{"compound": "amorphous B67N33 oxynitride with 34% N", "method": "ML-r2SCAN meta-GGA", "remark": "a learned potential made the glass", "static relative permittivity": 5.72}
{"compound": "SrSc2O2 (01-13)", "space_group": "No. 164", "method": "ML-r2SCAN meta-GGA", "work function φ [eV]": 2.68}
{"compound": "MgSe/Hg0.0625Cd0.9375S on InP(110)", "method": "ML-HSE06 + SOC", "remark": "this method failed a lab check", "electron barrier from MgSe into Hg0.0625Cd0.9375S [eV]": -1.32}
{"compound": "Si0.66Sr0.34O0.482N0.786 glass", "method": "ML-r²SCAN with HSE06's shift", "remark": "a learned potential made the glass; this method failed a lab check", "estimated Tauc gap [eV]": 4.38}
{"compound": "Ga4GeS4", "space_group": "No. 205", "system": "one germanium and one gallium atom with their lattice sites swapped, charge: 0", "method": "ML-r2SCAN meta-GGA", "formation energy of a close antisite pair [eV]": 1.28}
{"compound": "Mg2CaBN3", "space_group": "P4/mmm", "method": "ML-r2SCAN meta-GGA", "ε∞": 4.66}
{"compound": "KTaO3/YGaO3 on Sr0.5Pb0.5Zr0.5Sn0.5O3(001)", "method": "an ML model of a dielectric-dependent hybrid + SOC", "remark": "this method failed a lab check", "electron barrier from KTaO3 into YGaO3 [eV]": 1.51}
{"compound": "InAs–In0.125Al0.875As0.4375Sb0.5625 heterointerface on InP(001)", "method": "ML-HSE06 + SOC", "remark": "this method failed a lab check", "electron barrier from InAs into In0.125Al0.875As0.4375Sb0.5625 [eV]": 1.13}
{"compound": "Na2Sn6Ge4Te3Se9", "space_group": "Cmc21", "system": "temperature: 300", "method": "ML-r²SCAN+rVV10", "directionally averaged lattice thermal conductivity κl at 300 K for a monoisotopic composition (Peierls–Boltzmann equation, r2SCAN) [W/m·K]": 0.60}
{"compound": "Cr(110)/monolayer InSe contact", "method": "ML-r²SCAN+rVV10", "unrelaxed W_sep [J/m2]": 4.02}
{"compound": "YFeBN (110)", "space_group": "No. 3", "method": "ML-r2SCAN meta-GGA", "work function φ [eV]": 3.00}
{"compound": "cerium oxyselenide", "space_group": "No. 113", "method": "ML-r²SCAN+U and HSE06", "ε∞": 5.24}
{"compound": "amorphous Nd0.7Ba0.3O1.35 on GaN", "method": "ML-r²SCAN with hybrid band edges", "remark": "a learned potential made the glass; this method failed a lab check; 4f levels left out", "conduction-band offset ΔEc (Nd0.7Ba0.3O1.35 relative to GaN) [eV]": 1.25}
{"compound": "Dy3InS6", "space_group": "R3m", "method": "ML-r2SCAN meta-GGA", "remark": "without LO-TO splitting", "ω_max(Γ) [cm^-1]": 339}
{"compound": "Ca2TiZn2SiO8", "space_group": "P1", "method": "ML-r2SCAN meta-GGA", "directionally averaged lattice thermal conductivity κl at 300 K for a monoisotopic composition (Peierls–Boltzmann equation, r2SCAN) [W/m·K]": 2.58}
{"compound": "amorphous Si82Y11Zr7 oxide", "method": "ML-r2SCAN meta-GGA", "remark": "a learned potential made the glass", "static relative permittivity": 5.53}